Estimated by a model fitted to DFT

Task: estimate the surrogate r2SCAN+rVV10 result for the Co2Si(101)/Nb3B2(111) interface.
Answer: W_sep 5.04 J m-2

Task: estimate the surrogate r2SCAN+rVV10 result for Cm AlGa3N4(010) [wurtzite (11-20)] on R-3c Fe2O3(01-12).
Answer: W_sep 3.02 J m-2

Q: What does surrogate r2SCAN+rVV10 give for the Y2BiO2(103)/Nb2C(201) interface?
A: The W_sep is 2.16 J m-2.

Task: estimate the surrogate r2SCAN+rVV10 result for Pd(001) on Si2N2O(010) (sinoite structure) (remark: this method failed its lab check).
Answer: W_sep 2.16 J m-2

Q: What does surrogate r2SCAN+rVV10 give for the MgAu(111)/PrHg(100) interface?
A: The W_sep is 2.4 J m-2.

Q: What does surrogate r2SCAN+rVV10 give for P6/mmm ThIr5(0001) on P21/m Pt6Si5(001)?
A: The W_sep is 4.89 J m-2.

Q: What does surrogate r2SCAN+rVV10 give for the Si(111)/BaTiSi3O9(0001) interface?
A: The W_sep is 2.39 J m-2.

Task: estimate the surrogate r2SCAN+rVV10 result for the MgO(100)/Ba2CaWO6(110) interface.
Answer: W_sep 1.75 J m-2

Task: estimate the surrogate r2SCAN+rVV10 result for the Sm(0001)/Sr3SiO5(101) interface (remark: this method failed a lab check: work of separation).
Answer: W_sep 1.67 J m-2

Q: What does surrogate r2SCAN+rVV10 give for the Hf2Ge(112)/Nd(0001) interface?
A: The W_sep is 2.63 J m-2.

Task: estimate the surrogate r2SCAN+rVV10 result for the LaMg(100)/Cr2AlC(0001) interface.
Answer: W_sep 2.82 J m-2

Q: What does surrogate r2SCAN+rVV10 give for the Ti2AlN(0001)/Cs(110) interface?
A: The W_sep is 0.81 J m-2.